Compound, Symmetry, System, Functional, Remark, Result
β-Al0.75Ga1.25O3/β-Al1.5Ga0.5O3 on β-Al0.25In0.25Ga1.5O3(010), -, -, an ML model of a dielectric-dependent hybrid + spin-orbit coupling, this method failed a lab check, VBO (first layer − the second layer) 0.17 eV
lanthanum phosphate, "Pnma, #62", -, ML-r²SCAN+U, -, conduction-band effective mass 26.0 m₀
NaScSeS, "Cm, #8", -, ML-DFT-r2SCAN, -, E_form -1.91 eV atom⁻¹
Hf2CoAs2(11-22) surface, "P6_3/mmc, #194", -, "ML-BEEF-vdW, on RPBE's structures", -, E_ads(H) from BEEF-vdW -0.97 eV
Co(0001) deposited on rutile-type SnO2(110), -, -, ML-r²SCAN+rVV10 with HSE06 band edges, -, barrier height Φ_Bn -0.17 eV
KNa2AgO2, Pnnm, at 300 K, ML-DFT-r2SCAN, -, isotopically pure lattice thermal conductivity 2.45 W/(m·K)
NaScO2(0001) with a RbYS2(10-11) overlayer, -, -, ML-r²SCAN+rVV10 with HSE06 band edges, -, VBO (film − the substrate) -0.29 eV
Ga3Hf/a-HfO2 interface, -, -, ML-DFT-r2SCAN, a learned potential made the glass; this method failed a lab check, effective workfunction Φ_eff 3.83 eV
CaYPd5Ge2(101) surface, "P4/mmm, #123", -, ML-DFT-r2SCAN, -, E_vac − E_F 3.58 eV
Cu2MgGeO4(001) surface, "C2/m, #12", from the bulk band edges, ML-DFT-r2SCAN, -, VBM depth below vacuum 4.53 eV
"amorphous SiO2/HfO2 with a mixed-oxide dipole layer (75% B, 25% Be)", -, -, ML-DFT-r2SCAN, a learned potential made the glass; this method failed a lab check; the HfO2 is largely crystalline, threshold voltage shift ΔV_th -0.054 V
GaP(110) with a HfRh overlayer, -, -, ML-DFT-r2SCAN, -, interface energy E_int 0.33 J/m^2
Ba2H3Cl, "P-3m1, #164", at 300 K, ML-DFT-r2SCAN, -, isotopically pure lattice thermal conductivity 2.77 W/(m·K)
YGa3O6, "C2/c, #15", -, ML-DFT-r2SCAN, -, bulk modulus B_0 150 GPa
MgHgTe2, "Pmn2_1, #31", -, ML-DFT-HSE06, -, predicted bandgap energy 1.34 eV
La3ScSe6, "P2_1/m, #11", -, ML-r²SCAN+rVV10, -, conduction-band effective mass 0.87 m₀